Output of a DFT surrogate for materials that may not exist.

KReO2F4 (P-42_1m) by ML-r2SCAN+rVV10 => CBM effective mass 28 m0
CoCl2·H2O (Pna2_1), (100)-oriented surface by ML-r2SCAN+U+rVV10 => ionization energy 6.93 eV
La2RhIr3As4 (P-4m2) by ML-r2SCAN => elastic shear modulus 57 GPa
amorphous Al42La27As21Ta10 oxide by an ML model of a learned potential => density (d) 4.80 g/cm^3